Estimated by a model fitted to DFT

cubic GeTe(110)/InTaO₄(110) junction by ML-predicted r2SCAN+rVV10 -> work of separation per unit area 0.59 J/m^2
Ti₃O(0001)/ZnTe(111)B junction by ML-predicted r2SCAN+rVV10 (remark: this method failed a lab check: work of separation) -> work of separation per unit area 2.38 J/m^2
P63/mmc Ru(10-10) on Fm-3m Rb2PtCl6(111) by ML-predicted r2SCAN+rVV10 (remark: this method failed a lab check: work of separation) -> work of separation per unit area 1.07 J/m^2
P-4m2 InGaAs2(112) [zincblende (110)] on Pm-3m KMgF3(100) by ML-predicted r2SCAN+rVV10 -> work of separation per unit area 0.29 J/m^2